At the ML model of a learned potential level, germanium-tellurium-selenium glass (58 at.% Ge, 36 at.% Te and 6 at.% Se) shows a mass density of 5.19 g/cm³. At the ML model of a learned potential level, gallium-silicon-arsenic-sulfur glass (6 at.% Ga, 13 at.% Si, 36 at.% As and 45 at.% S) shows a mass density of 2.95 g/cm³. At the ML model of a learned potential level, amorphous Al38Si26La22Y14 oxide shows a mass density of 3.99 g/cm³. At the ML model of a learned potential level, amorphous Si70Ta30 oxynitride with 40% N shows a mass density of 4.38 g/cm³.